{"compound": "crystalline HfIrC2 on amorphous HfO2", "method": "ML-r²SCAN", "remark": "a learned potential made the glass", "unrelaxed work of separation [J/m²]": 2.18}
{"compound": "a-ZrO₂/crystalline Nb₃Hf interface, with 4.5 O/nm² at the interface", "method": "ML-r²SCAN", "remark": "a learned potential made the glass", "unrelaxed work of separation [J/m²]": 3.21}
{"compound": "a-HfSiO₄/largely disordered Sr₃Ir interface", "method": "ML-r²SCAN", "remark": "a learned potential made the glass", "unrelaxed work of separation [J/m²]": 2.67}
{"compound": "a-ZrO₂/crystalline Au₃ZrN₄ interface", "method": "ML-r²SCAN", "remark": "a learned potential made the glass", "unrelaxed work of separation [J/m²]": 1.90}
{"compound": "a-Al₂O₃/largely disordered V₃Ba interface", "method": "ML-r²SCAN", "remark": "a learned potential made the glass", "unrelaxed work of separation [J/m²]": 2.91}
{"compound": "TaIr on amorphous Al2O3", "method": "ML-r²SCAN", "remark": "a learned potential made the glass", "unrelaxed work of separation [J/m²]": 2.83}
{"compound": "Sn3Al on amorphous HfO2 with 7 O/nm² between them", "method": "ML-r²SCAN", "remark": "a learned potential made the glass", "unrelaxed work of separation [J/m²]": 3.29}
{"compound": "a-HfO₂/largely disordered ReY interface", "method": "ML-r²SCAN", "remark": "a learned potential made the glass", "unrelaxed work of separation [J/m²]": 4.24}
{"compound": "crystalline CdRh on amorphous HfO2 with 2 O/nm² between them", "method": "ML-r²SCAN", "remark": "a learned potential made the glass", "unrelaxed work of separation [J/m²]": 2.05}
{"compound": "a-Al₂O₃/largely disordered Ti₃Os interface, with 4.5 O/nm² at the interface", "method": "ML-r²SCAN", "remark": "a learned potential made the glass", "unrelaxed work of separation [J/m²]": 3.31}
{"compound": "a-HfO₂/Mo₃Rh interface", "method": "ML-r²SCAN", "remark": "a learned potential made the glass", "unrelaxed work of separation [J/m²]": 2.66}
{"compound": "a-ZrO₂/AlY interface", "method": "ML-r²SCAN", "remark": "a learned potential made the glass", "unrelaxed work of separation [J/m²]": 3.49}